## a-GeTeSeS (atomic ratio Ge:Te:Se:S = 25:44:5:26)
ML-r2SCAN+rVV10 results
remark: a learned potential made the glass
gravimetric density: 4.5 g/cc

## amorphous Ga54Ti25In21 oxide
ML-r2SCAN+rVV10 results
remark: a learned potential made the glass
gravimetric density: 5.3 g/cc

## a-In–Na–O (36.7 at.% In, 5.5 at.% Na and 57.8 at.% O)
ML-r2SCAN+rVV10 results
remark: a learned potential made the glass
gravimetric density: 6.5 g/cc

## amorphous Si74Sb16Al10 oxide
ML-r2SCAN+rVV10 results
remark: a learned potential made the glass
gravimetric density: 2.8 g/cc

## a-InGeSe (atomic ratio In:Ge:Se = 15:23:62)
ML-r2SCAN+rVV10 results
remark: a learned potential made the glass
gravimetric density: 4.8 g/cc

## a-Sn–Ga–O (27.9 at.% Sn, 6.5 at.% Ga and 65.6 at.% O)
ML-r2SCAN+rVV10 results
remark: a learned potential made the glass
gravimetric density: 6.4 g/cc

## a-PTeSe (atomic ratio P:Te:Se = 35:35:30)
ML-r2SCAN+rVV10 results
remark: a learned potential made the glass
gravimetric density: 4.4 g/cc

## amorphous ZnNbB alloy (atomic ratio Zn:Nb:B = 69:19:12)
ML-r2SCAN results
remark: a learned potential made the glass
gravimetric density: 7.3 g/cc

## a-Mg–Li–B–O (26.1 at.% Mg, 20.3 at.% Li, 6.9 at.% B and 46.7 at.% O)
ML-r2SCAN+rVV10 results
remark: a learned potential made the glass
gravimetric density: 2.6 g/cc

## a-AlS (atomic ratio Al:S = 54:46)
ML-r2SCAN+rVV10 results
remark: a learned potential made the glass
gravimetric density: 2.5 g/cc

## a-Al–Zn–P–O (18.5 at.% Al, 10.8 at.% Zn, 9.2 at.% P and 61.5 at.% O)
ML-r2SCAN+rVV10 results
remark: a learned potential made the glass
gravimetric density: 3.4 g/cc

## a-GeAsPTe (atomic ratio Ge:As:P:Te = 42:35:9:14)
ML-r2SCAN+rVV10 results
remark: a learned potential made the glass
gravimetric density: 5.0 g/cc